These calculated values have been blurred a little, so none is exact.

The approximate HSE06 result for the binding energy Eb (energy cost of separating the pair) for (Mg_Si–V_Si)³⁻ from Mg_Si²⁻ + V_Si¹⁻ of the Mg-vacancy pair (Mg_Si–V_Si) in 4H-silicon carbide (P6₃mc, #186) (remark: Mg_Si–v_Si(-3) can rearrange into a lower defect; Mg_Si–v_Si can rearrange into a lower defect; v_Si can rearrange into a lower defect) is -1.0 eV.
Approximate HSE06 binding energy Eb (energy cost of separating the pair) for (C_O–Fᵢ)¹⁻ from C_O⁰ + Fᵢ¹⁻ for the C-F pair (C_O–Fᵢ) in alpha-quartz silica (remark: C_O–F_i can rearrange into a lower defect; F_i can rearrange into a lower defect): 0.4 eV.
This section concerns the F-vacancy pair (F_C–V_C) in 4H-silicon carbide, whose binding energy Eb (energy cost of separating the pair) for (F_C–V_C)¹⁻ from F_C¹⁺ + V_C²⁻ in approximate HSE06 is 2.86 eV.
For the Mg-Mg pair (Mg_Hf–Mg_Hf) in HZO (Pc, #7, ordered alloy structure) (remark: Mg_Hf–Mg_Hf(-4) can rearrange into a lower defect; Mg_Hf–Mg_Hf(-4) may not be converged), the approximate HSE06 binding energy Eb (energy cost of separating the pair) for EF at midgap is about -0.42 eV.
With the approximate HSE06 functional, the binding energy Eb (energy cost of separating the pair) for EF at the VBM for Li on Ga's site next to Li on Ga's site in wurtzite GaN (P63mc) (remark: the host may rearrange around Li_Ga–Li_Ga(0)) works out to 1.5 eV.
[approximate PBE0] The binding energy Eb (energy cost of separating the pair) for (Al_Hf–Nb_Hf)⁰ from Al_Hf¹⁻ + Nb_Hf¹⁺ for the Al-Nb pair (Al_Hf–Nb_Hf) in m-hafnium oxide is 1.17 eV.
Applied to Hf on Zr's site next to Y on Zr's site in monoclinic ZrO2 (P21/c), approximate PBE0 gives the binding energy Eb (energy cost of separating the pair) for (Hf_Zr–Y_Zr)⁰ from Hf_Zr⁰ + Y_Zr⁰ as -0.02 eV.
The approximate r2SCAN value of the binding energy Eb (energy cost of separating the pair) for (Ti_Hf–Hᵢ)³⁻ from Ti_Hf²⁻ + Hᵢ¹⁻ for Ti on Hf's site next to interstitial H in HfSiO4 (I41/amd) is -0.47 eV.
